ML-r2SCAN with HSE06's shift gives amorphous Zr$_{0.76}$Ti$_{0.12}$B$_{0.08}$Al$_{0.04}$O$_{1.94}$ (remark: a learned potential made the glass; this method failed a lab check) a predicted Tauc optical gap of 4.51 eV.